Predictions of a model fitted to DFT for real and hypothetical materials:

formula	method	remark	result
amorphous La56Si44 oxynitride with 29% N	ML-DFT-r2SCAN	a learned potential made the glass	estimated E$_{gap}$ (incl. tail states) 3.15 eV
Rh(001) on LiGaO2(100) (β-NaFeO2 structure)	ML-r2SCAN+rVV10 with HSE06 band edges	-	n-type Schottky barrier height 1.98 eV